Surrogate-model predictions

{"formula": "film of cubic LaSe(100) on tetragonal MgH2(110)", "xc": "ML-estimated r2SCAN+rVV10", "remark": "this method failed a lab check: work of separation", "interface separation energy [J m-2]": 0.9}